Estimated by a model fitted to DFT

| crystal | case | functional | result |
|---|---|---|---|
| α-quartz germanium dioxide | lithium substituting for germanium next to manganese in an interstitial position | ML-HSE | pairing energy (energy cost of separating the pair) for Li_Ge[-1] + Mn_i[+2] → (Li_Ge–Mn_i)[+1] 3.91 eV |
| 3C-silicon carbide | vacancy-mediated hafnium diffusion on the silicon sublattice, +1 charge state | ML-HSE | migration barrier 6.28 eV |